Machine-learning estimates, not calculations

[ML-r2SCAN] HfO2 (P21/c), Ti migration by the interstitial mechanism, monoclinic, charge 0: migration barrier = 2.73 eV
[ML-predicted HSE06] Ge (Fd-3m), Ru migration by the interstitial mechanism, diamond-cubic, charge +4: migration barrier = 1.3 eV